compound; space group; method; bulk modulus B_0 [GPa]
SmRh6Ge4; P-6m2, hexagonal; ML-DFT (r2SCAN); 197